Task: estimate the ML-r²SCAN+U result for AlInNiO4 (space group P2221).
Answer: hole effective mass m_p* 4.4 m_0

Task: estimate the ML-r²SCAN result for amorphous Ge0.38Y0.37Al0.25O1.69 (remark: a learned potential made the glass).
Answer: estimated electronic gap counting tail states 3.98 eV

Q: What does ML-r²SCAN give for the a-SiO2/a-HfO2 interface with In–Nb oxide interlayer (cation ratio 50:50) (remark: a learned potential made the glass; this method failed a lab check; the HfO2 is largely crystalline)?
A: The gate threshold voltage shift is -0.139 V.

Q: What does ML-DD-r²SCANH give for Ca3Al2Ti3O12 (space group Ia-3d)?
A: The estimated bandgap energy is 7.18 eV.

Q: What does ML-r²SCAN+rVV10 give for an Y2BiO2(103)/RbO(011) junction (remark: this method failed a lab check)?
A: The work of separation is 0.43 J/m².

Q: What does ML-r²SCAN give for Ga3PdRu2 (space group Cmmm)?
A: The bulk modulus B_0 is 205 GPa.

Q: What does ML-r²SCAN+rVV10 give for Cr in dilute solid solution in antimony (space group R-3m)?
A: The heat of solution ΔH_sol from the pure element is 1.01 eV.

Q: What does ML-HSE06 give for Ra2S5V2 (space group Pbam)?
A: The electronic dielectric constant is 7.08.

Task: estimate the ML-HSE06 result for Ba2HoO6Pa (space group C2/m) (remark: 4f levels left out).
Answer: estimated bandgap energy 5.37 eV

Task: estimate the ML-r²SCAN+rVV10 result for chromyl fluoride (space group R-3m).
Answer: modulus of rigidity (G) 12.1 GPa

Q: What does ML-r²SCAN+rVV10 give for CuSeTe2Y4 (space group P2/m)?
A: The estimated bandgap energy is 0.00 eV.

Task: estimate the ML-r²SCAN result for the a-SiO2/a-HfO2 interface with B–Ti oxide interlayer (cation ratio 50:50) (remark: a learned potential made the glass; this method failed a lab check; the HfO2 is largely crystalline).
Answer: gate threshold voltage shift -0.112 V